At the ML-r2SCAN with HSE06 band edges level, a Li_Cd center in tetragonal ordered CdSn0.5Si0.5P2 in No. 82 (under the most favorable growth conditions for the defect) (remark: further charges may be stable) shows a formation energy at the VBM for charge state -1 of 1.3 eV.
According to ML-r2SCAN with HSE06 band edges, a Tb_Sr center in rhombohedral tristrontium tungstate in No. 148 (under the most favorable growth conditions for the defect) (remark: further charges may be stable) has a formation energy at the VBM for charge state -1 of 5.7 eV.
At the ML-r2SCAN with HSE06 band edges level, a N_Te center in monoclinic Cu2CdGeTe2S2 in No. 5 (under the most favorable growth conditions for the defect) (remark: further charges may be stable) shows a formation energy at the VBM for charge state -1 of 3.2 eV.
According to ML-r2SCAN with HSE06 band edges, a Mg_Al center in tetragonal ordered Ga0.5Al0.5As in No. 115 (under the most favorable growth conditions for the defect) (remark: further charges may be stable) has a formation energy at the VBM for charge state -1 of 1.2 eV.